Approximate values: calculated results with some random noise added.

The approximate r2SCAN+rVV10 with HSE06 band edges functional places the barrier height for holes going from the film to the substrate for silver zinc tin sulfide (001) (I-42m) deposited on tungsten disulfide (0001) (P6_3/mmc) at about 0.49 eV.
In this work, the barrier height for holes going from the film to the substrate for HZO(101) (P-1) [baddeleyite (-101)] deposited on germanium disulfide (001) (P2_1/c) at the approximate r2SCAN+rVV10 with HSE06 band edges level is about -1.31 eV.
Entry for cadmium selenide (110) (F-43m) deposited on cadmium silicon arsenide (101) (I-42d): approximate r2SCAN+rVV10 with HSE06 band edges barrier height for holes going from the film to the substrate = -0.63 eV.
With the approximate r2SCAN+rVV10 with HSE06 band edges functional, the barrier height for holes going from the film to the substrate for 4H silicon carbide (11-20) deposited on potassium fluoride (100) (Fm-3m) works out to 5.54 eV.
Approximate r2SCAN+rVV10 with HSE06 band edges predicts the barrier height for holes going from the film to the substrate for silicon(100) (Fd-3m) deposited on indium phosphate (011) (Cmcm) to be 3.1 eV.
